ML-r2SCAN gives Ni7Ge8 (P2/m) a sunlight absorbed by an opaque piece of 40.7 %.
ML-r2SCAN predicts that PrTi2Pd2W3 (Cmcm) has a sunlight absorbed by an opaque piece of 38.6 %.
ML-r2SCAN+rVV10 gives Ag₂BrF₂ (C2/c, no. 15) a sunlight absorbed by an opaque piece of 68.1 %.
ML-r2SCAN predicts that Zr9FeNi3N4 (Cmcm) has a sunlight absorbed by an opaque piece of 44.6 %.
ML-r2SCAN gives Y₄B₃Si₈ (Pmm2, no. 25) a sunlight absorbed by an opaque piece of 42.3 %.
ML-r2SCAN predicts that Y₄Sc₃ (R-3m, no. 166) has a sunlight absorbed by an opaque piece of 44.3 %.
ML-r2SCAN predicts that ScCoSi₃ (Cmmm, no. 65) has a sunlight absorbed by an opaque piece of 49.5 %.
ML-r2SCAN predicts that La₂Ir₂Al (C2/c, no. 15) has a sunlight absorbed by an opaque piece of 44.9 %.
ML-r2SCAN gives Au₃Zn₂Al (P4/mmm, no. 123) a sunlight absorbed by an opaque piece of 21.0 %.
ML-r2SCAN predicts that CaYCu2Si4 (Amm2) has a sunlight absorbed by an opaque piece of 43.9 %.
ML-r2SCAN predicts that La2Lu3Ta4Nb6Si10 (P4/mbm) has a sunlight absorbed by an opaque piece of 46.3 %.
ML-r2SCAN predicts that Sc₂Mn₃Ir (P6₃/mmc, no. 194) has a sunlight absorbed by an opaque piece of 43.6 %.
ML-r2SCAN predicts that AgRhIrS₄ (Imma, no. 74) has a sunlight absorbed by an opaque piece of 64.7 %.
ML-r2SCAN gives Y2Mg3Ag2 (C2/m) a sunlight absorbed by an opaque piece of 32.7 %.
ML-r2SCAN predicts that LaMgAl (P-62m, no. 189) has a sunlight absorbed by an opaque piece of 37.2 %.
ML-r2SCAN predicts that Hf6Zn7Ga16 (Fm-3m) has a sunlight absorbed by an opaque piece of 36.8 %.
ML-r2SCAN gives ThPtAl (P-62m, no. 189) a sunlight absorbed by an opaque piece of 43.0 %.
ML-r2SCAN predicts that Ti₂Ni₂Ga (P4₂/mnm, no. 136) has a sunlight absorbed by an opaque piece of 39.5 %.
ML-r2SCAN+rVV10 gives ordered TbSe₀.₈S₀.₂ (I4/mmm, no. 139) a sunlight absorbed by an opaque piece of 31.3 %.
ML-r2SCAN gives Pd4TeAu5 (P4/mmm) a sunlight absorbed by an opaque piece of 34.5 %.
ML-r2SCAN gives ThMgNi (P-62m) a sunlight absorbed by an opaque piece of 35.9 %.
ML-r2SCAN+rVV10 predicts that Y₈Ge₃PS₃ (P6₃/mmc, no. 194) has a sunlight absorbed by an opaque piece of 58.6 %.
ML-r2SCAN predicts that ordered Ta₂Nb₁₀AgMo₂.₅W₁.₅Au₃ (P4mm, no. 99) has a sunlight absorbed by an opaque piece of 35.1 %.
ML-r2SCAN gives Ba₄PtNb (P4/mmm, no. 123) a sunlight absorbed by an opaque piece of 51.2 %.
ML-r2SCAN predicts that La₂GaSi₂ (P4/mbm, no. 127) has a sunlight absorbed by an opaque piece of 43.5 %.
ML-r2SCAN gives U2ZnGaCo8 (P6/mmm) a sunlight absorbed by an opaque piece of 37.3 %.
ML-r2SCAN gives NpAsSe (P4/nmm) a sunlight absorbed by an opaque piece of 52.1 %.
ML-r2SCAN predicts that Sr₂NiP₂ (C2/m, no. 12) has a sunlight absorbed by an opaque piece of 62.1 %.
ML-r2SCAN gives HoWSi (R3m) a sunlight absorbed by an opaque piece of 47.1 %.
ML-r2SCAN gives LaZn₂Au₄Si₄ (Immm, no. 71) a sunlight absorbed by an opaque piece of 40.8 %.
ML-r2SCAN predicts that CaYB₁₂ (P6₃22, no. 182) has a sunlight absorbed by an opaque piece of 61.2 %.
ML-r2SCAN gives BiIrSn (P6₃/mmc, no. 194) a sunlight absorbed by an opaque piece of 38.8 %.